Machine-learning estimates for real and hypothetical materials (not simulated directly):

Within ML-r²SCAN, MnAl₅ intermetallic in Pmma, no. 51 is found to have a rigidity modulus of 58 GPa.
Within ML-r²SCAN, As1 La2 N1 Ru1 in P4/nmm, no. 129 is found to have a rigidity modulus of 48.7 GPa.
Within ML-r²SCAN, Mo₃Ir₁₂In intermetallic in I2₁2₁2₁, no. 24 is found to have a rigidity modulus of 181 GPa.
the strontium palladium indium germanide Sr₂Pd₃InGe₄ in P2, no. 3 was studied in ML-r²SCAN, where its rigidity modulus equals 29.3 GPa.
Within ML-r2SCAN+rVV10, Ge1 Li4 P4 Sn3 in P3m1, no. 156 is found to have a rigidity modulus of 28.4 GPa.
Within ML-r2SCAN+rVV10, MgCdO2 in P4/mmm is found to have a rigidity modulus of 81 GPa.
Within ML-r2SCAN+rVV10, Pa1 Se1 Si1 in I4/mmm, no. 139 is found to have a rigidity modulus of 69 GPa.
the lithium germanide Li₉Ge₄ in Cmcm, no. 63 was studied in ML-r²SCAN, where its rigidity modulus equals 30.0 GPa.
Within ML-r²SCAN, ScIn₃Pd₅Au intermetallic in P4/mmm, no. 123 is found to have a rigidity modulus of 34.3 GPa.
Within ML-r²SCAN, the cesium beryllium oxide Cs₂BeO₂ in F222, no. 22 is found to have a rigidity modulus of 7.4 GPa.
Within ML-r²SCAN, Ga3 La1 Ni7 Sc12 Si3 in P6̄m2, no. 187 is found to have a rigidity modulus of 43.8 GPa.
Within ML-r2SCAN+rVV10, dysprosium sesquiselenide (Dy₂Se₃) in Pnma, no. 62 is found to have a rigidity modulus of 39.4 GPa.